Output of a DFT surrogate for possibly hypothetical materials:

Cs$_{2}$Zn$_{3}$Sn$_{2}$ (space group R$\bar{3}$m)
functional: ML-r2SCAN meta-GGA
incompressibility: 18.4 GPa

SrAu2Te2 (space group I41/amd), Au vacancy, in the growth that favours it most
functional: ML-r²SCAN+rVV10 with HSE06 band edges
remark: further charges may be stable
formation energy with the Fermi level at midgap: 0.24 eV

Ti$_{9}$O$_{2}$I$_{4}$ (space group P$\bar{3}$c1), (10$\bar{1}$2) face
functional: ML-r2SCAN meta-GGA
work function Φ: 3.55 eV

Tm$_{3}$Ga$_{8}$CuIr$_{5}$Rh (space group Pmm2)
functional: ML-r2SCAN meta-GGA
incompressibility: 154 GPa

Na3In2Ga2P5 (space group Cmmm), P on Ga's site
functional: ML-HSE06 hybrid DFT
remark: further charges may be stable
ε(0/-1) − E$_{v}$: 1.36 eV

crystalline NbZr on amorphous ZrO2
functional: ML-r2SCAN meta-GGA
remark: a learned potential made the glass
unrelaxed W$_{sep}$: 3.96 J m-2

Hf$_{3}$ZrRu$_{4}$C$_{8}$ (space group P$\bar{3}$m1), (10$\bar{1}$1) face
functional: ML-r2SCAN meta-GGA
work function Φ: 4.07 eV

BaTiO$_{3}$/PbTiO$_{3}$ heterojunction (substrate: Sr$_{0.5}$Ca$_{0.5}$HfO$_{3}$(001))
functional: an ML model of a dielectric-dependent hybrid with spin–orbit coupling
remark: this method failed a lab check
valence band offset E$_{v}$(BaTiO$_{3}$) − E$_{v}$(PbTiO$_{3}$): -0.82 eV

Ni3Al on AlSb(001)
functional: ML-r²SCAN with HSE06 band edges
remark: this method failed a lab check
electron injection barrier: 0.98 eV

P (elemental phosphorus) (space group R$\bar{3}$m), dilute O dopant
functional: ML-r²SCAN+rVV10
heat of solution with respect to the pure elemental solute: -0.56 eV

Y$_{16}$Mo$_{15}$SbO$_{48}$ (space group P$\bar{1}$), at 300 K
functional: ML-r²SCAN+U
κ$_{L}$ (isotopically pure): 5.8 W/m-K

P$\bar{4}$m2 AlInP$_{2}$(112) [zincblende (110)]/F$\bar{4}$3m InSb(110)
functional: ML-r²SCAN+rVV10 with HSE06 band edges
valence band offset E$_{v}$(AlInP$_{2}$) − E$_{v}$(InSb): -0.83 eV

ZrCoCuIn (space group F$\bar{4}$3m)
functional: ML-r2SCAN meta-GGA
predicted band gap: 0.00 eV

Ba$_{2}$CuPuO$_{6}$ (space group I4/m)
functional: ML-HSE06+D3
static relative permittivity: 20.2

Zn$_{3}$Cu$_{2}$NiPt$_{6}$ (space group R$\bar{3}$m)
functional: ML-r2SCAN meta-GGA
shear modulus G: 71 GPa

Na$_{2}$ScInO$_{4}$ (space group P$\bar{3}$m1), Zr substituting for Sc (Zr$_\text{Sc}$)
functional: ML-DD-RSH-CAM
remark: further charges may be stable
ε(+1/0) − E$_{v}$: 5.71 eV